# Properties predicted by machine learning for real and hypothetical materials

ML-r²SCAN+rVV10 gives Ca2PoI2 (space group P-1) an electron effective mass of 0.7 m₀. ML-r²SCAN with HSE06 band edges predicts that Fe_Co in CoAlO3 (space group R32) (growth conditions giving the lowest defect formation energy) (remark: further charges may be stable) has an E_form (EF at midgap) of 0.7 eV. ML-r²SCAN+U predicts that Ba2CoO4 (space group P21/c) has a bulk modulus K of 70 GPa. ML-evGW0 gives AlTe (space group P63/mmc) an estimated E_gap of 1.9 eV. ML-DD-RSH-CAM predicts that N on O's site in ZnInAlO4 (space group Cmcm) (remark: further charges may be stable) has a transition level ε(+/0) measured from the VBM of 0.8 eV. ML-r2SCAN gives NiIn2 (space group Fm-3m) a bulk modulus K of 92 GPa. ML-r2SCAN predicts that Ag2UTeO7 (space group Ama2) has a static k value of 15. ML-PBEsol+U predicts that K4ZnW3O12 (space group P-1) has an ion-clamped dielectric constant of 2.8. ML-r2SCAN predicts that Ba4Li3VSn11RhO19(001) surface (space group C2/m) has an E_surf of 0.4 J/m². ML-r²SCAN+rVV10 with HSE06 band edges predicts that P on S's site in Li3US4 (space group I4/mmm) (remark: further charges may be stable) has an acceptor ionization energy (0/-) of 1.0 eV. ML-r2SCAN gives V_As⁰ in BaPt4As12 (space group Im-3) (As-rich chemical potentials) a ΔEf of 1.1 eV. ML-r²SCAN+rVV10 with HSE06 band edges gives P63mc InN(10-10) on F-43m NbFeSb(110) a valence band offset ΔEv (positive if lower in NbFeSb) of -0.8 eV. ML-r²SCAN+rVV10 predicts that orthorhombic Cu3Ge (001) deposited on orthorhombic AlGaN2 (100) [wurtzite (11-20)] (remark: this method failed a lab check) has a work of separation of 1.7 J/m². ML-r2SCAN gives Ti22.7La12.8O64.5 glass (remark: a learned potential made the glass) a dielectric constant κ (static) of 27. ML-HSE06 gives amorphous Ge85Y15 oxynitride with 19% N (remark: a learned potential made the glass) an estimated band gap (tail states included) of 3.8 eV. ML-r2SCAN predicts that Eu2Hf5Nb3C10 (space group P21/m) has a bulk modulus K of 214 GPa. ML-r²SCAN+D3 gives GaSbTeSe glass (atomic ratio Ga:Sb:Te:Se = 8:22:55:15) (remark: a learned potential made the glass) a formation energy E_f of -0.1 eV atom⁻¹. ML-r2SCAN predicts that Li2CuAs2O7 (space group C2/c) has a mh* of 12 m₀. ML-r2SCAN predicts that Rh5RuAl6 (space group Cmmm) has a plasma energy of 4.5 eV. ML-r2SCAN gives a PtHf/Al2O3 gate stack, interfacial oxygen 4.5 nm⁻² (remark: a learned potential made the glass) a rigid work of separation of 3.5 J/m². ML-HSE06+SOC gives the junction between InP and ZnxMg1−xSe (x = 0.4375), (110) orientation, at the in-plane lattice constant of MgSe (remark: this method failed a lab check) a conduction band offset ΔEc (positive if lower in InP) of 0.5 eV. an ML model of a dielectric-dependent hybrid+SOC gives β-AlGaO3/β-Al0.75In0.5Ga0.75O3 on β-Al1.25In0.25Ga0.5O3(−201) (remark: this method failed a lab check) a conduction band offset ΔEc (positive if lower in β-AlGaO3) of -0.7 eV. ML-r2SCAN predicts that Sr2LaNbO6(112) surface (space group P21/c) has an E_surf of 0.9 J/m². ML-LDA gives Al2Ni9GeP3 (space group P4/mmm) an estimated E_gap of 0.0 eV. ML-r²SCAN+rVV10 predicts that SiTeSe glass (atomic ratio Si:Te:Se = 8:55:37) (remark: a learned potential made the glass) has a mass per unit volume of 5.0 g/cc. ML-r²SCAN+rVV10 predicts that Zn3In2Sn5As8 (space group Cmmm) has a direction-averaged coefficient of linear thermal expansion (CLTE) at room temperature of 10 ×10⁻⁶ K⁻¹. ML-HSE06 gives CoPdPt3 (space group R-3) an estimated E_gap of 0.0 eV. ML-r²SCAN+rVV10 predicts that HfSe2S (space group P21/m) (300 K) has a lattice thermal conductivity without isotope scattering of 3.1 W/m-K. ML-r²SCAN+rVV10 predicts that Er4HgS7 (space group Cm) has a formation energy per atom of -2.0 eV atom⁻¹. ML-r2SCAN predicts that SrCu4Ag (space group Cmmm) has a shear modulus G of 34 GPa. an ML model of a learned potential predicts that GeSbSeS glass (atomic ratio Ge:Sb:Se:S = 7:11:68:14) has a density (d) of 4.1 g/cc. ML-r²SCAN+rVV10 gives amorphous Si79Al11Zr6B4 oxynitride with 6% N (remark: a learned potential made the glass) a ΔEf of -2.9 eV atom⁻¹.